{"formula": "Hf5Zn", "sg": "P4/mmm", "xc": "ML-r²SCAN", "unscreened plasma frequency [eV]": 3.9}
{"formula": "zirconium dialuminide", "sg": "I41/amd", "xc": "ML-r²SCAN", "unscreened plasma frequency [eV]": 3.2}
{"formula": "IrTi4Fe5", "sg": "P-1", "xc": "ML-r²SCAN", "unscreened plasma frequency [eV]": 3.4}
{"formula": "ScNi4Si2", "sg": "P42/mnm", "xc": "ML-r²SCAN", "unscreened plasma frequency [eV]": 3.3}
{"formula": "YAlZn2Ga3Cu4", "sg": "P4/mmm", "xc": "ML-r²SCAN", "unscreened plasma frequency [eV]": 6.1}
{"formula": "Hf3NbFe2", "sg": "P4/mmm", "xc": "ML-r²SCAN", "unscreened plasma frequency [eV]": 3.9}
{"formula": "Ba2In3Al4Sn", "sg": "P-4m2", "xc": "ML-r²SCAN", "unscreened plasma frequency [eV]": 4.1}
{"formula": "TiPdPt4", "sg": "C2/m", "xc": "ML-r²SCAN", "unscreened plasma frequency [eV]": 4.5}
{"formula": "Ho6GeAs2Se3", "sg": "C2/m", "xc": "ML-r²SCAN", "unscreened plasma frequency [eV]": 4.2}
{"formula": "La5Y2Sc2Pt2Rh", "sg": "C2/m", "xc": "ML-r²SCAN", "unscreened plasma frequency [eV]": 2.2}
{"formula": "MgGaCo", "sg": "F-43m", "xc": "ML-r2SCAN+rVV10, from the Fermi surface", "mean plasma frequency [eV]": 3.8}
{"formula": "CsCe2Si17", "sg": "Fd-3m", "xc": "ML-r²SCAN", "unscreened plasma frequency [eV]": 2.0}
{"formula": "MoCoZn2", "sg": "F-43m", "xc": "ML-r²SCAN", "unscreened plasma frequency [eV]": 4.0}
{"formula": "BaZn3Ge", "sg": "Pmm2", "xc": "ML-r²SCAN", "unscreened plasma frequency [eV]": 4.0}
{"formula": "CaRuSb2", "sg": "I4/mmm", "xc": "ML-r²SCAN", "unscreened plasma frequency [eV]": 4.6}
{"formula": "Y2TiIr4P3", "sg": "P-4m2", "xc": "ML-r²SCAN", "unscreened plasma frequency [eV]": 2.4}
{"formula": "CsBa7Al3Cu2Pt6", "sg": "Imm2", "xc": "ML-r²SCAN", "unscreened plasma frequency [eV]": 2.3}
{"formula": "Y2Ti3Ge3MoPt", "sg": "P-4m2", "xc": "ML-r²SCAN", "unscreened plasma frequency [eV]": 2.2}
{"formula": "IrCuGa2", "sg": "Fm-3m", "xc": "ML-r²SCAN", "unscreened plasma frequency [eV]": 6.9}
{"formula": "BiPd2F8", "sg": "C2/m", "xc": "ML-r2SCAN+rVV10", "unscreened plasma frequency [eV]": 1.9}
{"formula": "CuPdHg", "sg": "F-43m", "xc": "ML-r2SCAN+rVV10, from the Fermi surface", "mean plasma frequency [eV]": 7.4}
{"formula": "Nb4Co3Ni16Ir", "sg": "P42/mnm", "xc": "ML-r²SCAN", "unscreened plasma frequency [eV]": 2.3}
{"formula": "Lu8Ni3Pt", "sg": "I4/m", "xc": "ML-r²SCAN", "unscreened plasma frequency [eV]": 2.1}
{"formula": "Sc3CrSb7Rh6", "sg": "P4mm", "xc": "ML-r²SCAN", "unscreened plasma frequency [eV]": 2.8}